ML-r²SCAN+U gives triclinic Mo2Ti4O23P4 (space group P-1) (remark: without LO-TO splitting) an ω_max(Γ) of 1180 cm⁻¹. ML-HSE06 + SOC gives the Ge/In0.6875Ga0.3125As0.1875P0.8125 interface on a (001) In0.2Ga0.8As substrate (remark: this method failed a lab check) a conduction band offset (In0.6875Ga0.3125As0.1875P0.8125 relative to Ge) of 0.05 eV. ML-r²SCAN, without spin-orbit coupling, over all directions gives Na4TeO5 (space group P-1) a conduction-band effective mass of 0.47 m_e. ML-HSE06 gives Te9Ir2 (space group C2) an estimated band gap Eg of 0.15 eV. ML-r²SCAN+rVV10 with HSE06 band edges gives the Ag(100)/monolayer ZrSe2 junction (remark: this method failed a lab check) a barrier height ΦBn of 0.23 eV. ML-r2SCAN gives SrZr2CN2 (space group P-3m1) an E_f of -1.36 eV per atom. ML-r2SCAN gives a crystalline MoTaN2/amorphous Al2O3 stack (remark: a learned potential made the glass) an unrelaxed work of adhesion of 1.25 J m-2. ML-r2SCAN predicts that Y3VSe (space group P21/m) has an incompressibility of 55 GPa. ML-r2SCAN gives amorphous B42Fe31Mg27 oxide (remark: a learned potential made the glass) a low-frequency dielectric constant of 8.4. ML-r2SCAN gives the (20-1) surface of WGeSi (space group C2/m) a ΔE_F* (r2SCAN) of -0.91 eV. an ML model of the study of adsorption in HSE06+D4 (starting from r²SCAN's structures) gives a (11-21)-oriented hexagonal Ga2Ir3La surface (space group P6/mmm) an adsorption energy E_ads of H2O calculated using HSE06 with the D4 dispersion correction of -0.93 eV. ML-r2SCAN predicts that Al and Pd on each other's sites in PdAl2 (space group Fm-3m) (charge: 0) has an energy required to interchange two atoms on nearby lattice sites of 2.15 eV. ML-HSE06 predicts that a Mg antisite on the Mn site (MgMn) in monoclinic MnMgP2O7 (space group C2) (remark: further charges may be stable) has an E(0/+1) - E_VBM of 0.92 eV. ML-PBEsol gives Ti8Co2CuC8 (space group Cmme) an incompressibility of 239 GPa. an ML model of a dielectric-dependent hybrid + SOC gives the PbTiO3/Ba0.5Pb0.5Sn0.25Ti0.75O3 interface on a (001) SrTiO3 substrate (remark: this method failed a lab check) a valence band offset (PbTiO3 relative to Ba0.5Pb0.5Sn0.25Ti0.75O3) of 0.40 eV. ML-r²SCAN+rVV10 with HSE06 band edges gives LiYF4(112) with a CuZn(110) overlayer a barrier height ΦBn of 4.12 eV. ML-r²SCAN+rVV10 with HSE06 band edges gives TaN(10-10) [P-6m2] on BaAgSb(0001) [P63/mmc], coincidence cell 2 (remark: this method failed a lab check) a barrier height ΦBn of 0.95 eV. ML-r²SCAN+rVV10 with HSE06 band edges gives Si2N2O(110) [Cmc21]/InGaO3(10-10) [P63/mmc], coincidence cell 2 a valence band offset (Si2N2O relative to InGaO3) of 0.76 eV. ML-vdW-DF-cx gives tetragonal Ra8GeSb (space group P4mm) an estimated band gap Eg of 0.00 eV. ML-r2SCAN predicts that perovskite gadolinium scandate (at 300 kelvin) has a lattice thermal conductivity κ_pure of isotopically pure material of 4.2 W/(m·K). ML-r²SCAN+rVV10 predicts that SrHg(110) [Pm-3m]/CaMg2Sb2(10-11) [P-3m1] (remark: this method failed a lab check) has a work per unit area to separate the interface into two free surfaces of 0.80 J m-2. ML-r²SCAN+U gives the (001) surface of Cs2KTiF6 (space group Immm) a VBM depth below vacuum of 1.94 eV. ML-r2SCAN predicts that the interface between HfRh3 and O-terminated diamond(110) has a specific interfacial energy of -0.64 J m-2. ML-r²SCAN+rVV10 predicts that tetragonal In3Al3Sr2BaTe12 (space group P4/nbm) (remark: without LO-TO splitting) has an ω_max(Γ) of 335 cm⁻¹.